This document contains no calculations or measurements, only machine-learned estimates of what each named method would give. Some random noise has been added.

The estimated HSE06 sequential binding energy (energy with which the preformed neutral cluster holds one further neutral interstitial) for the vacancy-dopant cluster As3V in Si-I with the boron interstitial attached is 4.6 eV.
For a cluster of three Be and one P substituted next to a vacancy in diamond-cubic germanium (No. 227), the total neutral-cluster binding energy expected from estimated HSE06 is about 3.4 eV.
For interstitial ruthenium added to a vacancy with two B on neighbouring lattice sites in silicon-I, the estimated HSE06 neutral-interstitial binding energy is 4.0 eV.
Using estimated HSE06, we find that the pair binding energy for neutral pair from neutral constituents (isolated defects minus complex) for the Cr interstitial next to Si-site La in zinc-blende SiGe (#216, ordered mixed crystal) is 1.9 eV.
The binding energy Eb (energy released on pairing) for neutral pair from neutral constituents that estimated HSE06 assigns to a barium substitutional next to a hydrogen substitutional (BaSi–HSi) in diamond cubic Si is 3.06 eV.
Here the incremental interstitial binding energy for the zirconium interstitial added to the vacancy-dopant cluster Ga3V in Ge (remark: all defects neutral) is given by estimated HSE06 as about 2.4 eV.
Question: For the Ni-Al pair (Ni_i–Al_Si) in Si, what is the E_b (neutral defects, energy released on pairing) in estimated HSE06? Answer: 1.7 eV.
The estimated HSE06 data give the vacancy-dopant cluster binding energy (amount by which the neutral cluster lies below all its isolated neutral parts) for the dopant-decorated vacancy BBi3V in Ge as 5.06 eV.
Property: Eb (positive if bound) for neutral defects; system: a Cr–Be defect pair (Cr_Si–Be_Si) in zincblende Si0.5Ge0.5 (an ordered alloy); estimated HSE06 value: 0.4 eV.
Checked the estimated HSE06 complex binding energy (neutral pair from neutral constituents, energy released on pairing) for an As–Sb defect pair (As<sub>Si</sub>–Sb<sub>Si</sub>) in Si-I and got about 0.31 eV.
The estimated HSE06 complex binding energy (neutral pair from neutral constituents, > 0 is attractive) for a defect pair of a substitutional Sb impurity at the Ge site and a substitutional Hf impurity at the Si site in zinc-blende SiGe (alloy in an ordered configuration) is about 1.1 eV.
The table lists the estimated HSE06 overall binding energy for a complex of one vacancy and three Te and one Bi on adjoining lattice sites in Si (remark: all defects neutral) as 10.3 eV.
For the arsenic–chromium complex (As_Ge–Cr_Si) in zinc-blende SiGe (F-43m, chemically ordered alloy), we find the estimated HSE06 binding energy (positive if they attract) (between neutral defects) to be 1.9 eV.
For the E$_b$ (positive = bound) for neutral defects for interstitial Ag next to interstitial Cr in diamond cubic Si (Fd-3m), the estimated HSE06 value is 0.7 eV.
In estimated HSE06, the neutral-interstitial binding energy associated with the defect in diamond cubic Si (Fd-3m) made by adding interstitial palladium to the vacancy-dopant cluster N4V is 0.7 eV.
